Surrogate-model predictions

Q: What does estimated r2SCAN+rVV10 give for a film of fcc Pt(100) on orthorhombic Y$_3$GaO$_6$(110) (remark: this method failed a lab check: work of separation)?
A: The ideal work of separation is 1.41 J m⁻².

Q: What does estimated r2SCAN+rVV10 give for Pm-3m TbMg(110) on P63mc GaN(11-20) (remark: this method failed a lab check: work of separation)?
A: The ideal work of separation is 2.48 J m⁻².

Task: estimate the estimated r2SCAN+rVV10 result for Fd-3m Ti2C(111) on F-43m ZnTe(110) (remark: this method failed a lab check: work of separation).
Answer: ideal work of separation 2.4 J m⁻²

Q: What does estimated r2SCAN+rVV10 give for a film of pyrochlore Bi$_2$Ir$_2$O$_7$(100) on cubic Ta$_3$Al$_2$C(100)?
A: The ideal work of separation is 4.97 J m⁻².

Task: estimate the estimated r2SCAN+rVV10 result for I4/mmm HfH2(101) on I-42m Zr3GeO8(001) (remark: this method failed a lab check: work of separation).
Answer: ideal work of separation 1.73 J m⁻²

Q: What does estimated r2SCAN+rVV10 give for P6322 SrTa4O11(10-12) on F-43m CuI(110)?
A: The ideal work of separation is 0.69 J m⁻².

Task: estimate the estimated r2SCAN+rVV10 result for a film of cubic TiN(100) on B2 VTc(100).
Answer: ideal work of separation 5.38 J m⁻²

Task: estimate the estimated r2SCAN+rVV10 result for Pd(111) in contact with TeO$_2$(101) (paratellurite type) (remark: this method failed a lab check: a work of adhesion's change between two substrates).
Answer: ideal work of separation 1.11 J m⁻²

Task: estimate the estimated r2SCAN+rVV10 result for a film of tetragonal Hf$_2$Si(101) on tetragonal CuInSe$_2$(101) (remark: this method failed a lab check: work of separation).
Answer: ideal work of separation 2.21 J m⁻²

Q: What does estimated r2SCAN+rVV10 give for a film of tetragonal TaO$_2$(100) on bcc Na(100)?
A: The ideal work of separation is 0.81 J m⁻².

Q: What does estimated r2SCAN+rVV10 give for P3121 IrGe4(10-10) on P-6m2 WC(10-10)?
A: The ideal work of separation is 2.67 J m⁻².

Q: What does estimated r2SCAN+rVV10 give for I-42d CuAlTe2(001) on Ima2 Ba2In2O5(100)?
A: The ideal work of separation is 2.93 J m⁻².

Task: estimate the estimated r2SCAN+rVV10 result for a film of trigonal IrGe$_4$(0001) on orthorhombic IrSi(010).
Answer: ideal work of separation 2.94 J m⁻²

Q: What does estimated r2SCAN+rVV10 give for a film of ferroelectric orthorhombic ZrO$_2$(210) on orthorhombic Ge$_2$ON$_2$(110)?
A: The ideal work of separation is 2.25 J m⁻².

Task: estimate the estimated r2SCAN+rVV10 result for a film of rhombohedral GeTe(11$\bar{2}$0) on tetragonal ZnGeP$_2$(110).
Answer: ideal work of separation 0.7 J m⁻²

Task: estimate the estimated r2SCAN+rVV10 result for I4/mmm TiAl3(001) on F-43m GaAs(100) (remark: this method failed a lab check: work of separation).
Answer: ideal work of separation 2.58 J m⁻²

Q: What does estimated r2SCAN+rVV10 give for a film of tetragonal Ir$_3$Si(001) on tetragonal FePt(001)?
A: The ideal work of separation is 6.4 J m⁻².

Q: What does estimated r2SCAN+rVV10 give for a film of D022 NbGa$_3$(101) on face-centered cubic Ni(100)?
A: The ideal work of separation is 4.08 J m⁻².

Q: What does estimated r2SCAN+rVV10 give for a film of tetragonal Cu$_2$CdGeSe$_4$(001) on cubic LaN(100)?
A: The ideal work of separation is 0.91 J m⁻².

Q: What does estimated r2SCAN+rVV10 give for a film of cubic LaMg$_2$(100) on pyrite-type PdAs$_2$(110)?
A: The ideal work of separation is 2.95 J m⁻².

Q: What does estimated r2SCAN+rVV10 give for Nb3Ge (100) deposited on Ag2BaSnSe4 (001) (remark: this method failed a lab check: work of separation)?
A: The ideal work of separation is 2.36 J m⁻².

Q: What does estimated r2SCAN+rVV10 give for Pm-3m LaZn(110) on I4/m Nb21S8(110)?
A: The ideal work of separation is 2.98 J m⁻².

Q: What does estimated r2SCAN+rVV10 give for a film of tetragonal Nb$_{21}$S$_8$(110) on fcc Au(110)?
A: The ideal work of separation is 3.97 J m⁻².

Task: estimate the estimated r2SCAN+rVV10 result for Fm-3m Pb(100) on Fd-3m LaRu2(110).
Answer: ideal work of separation 2.08 J m⁻²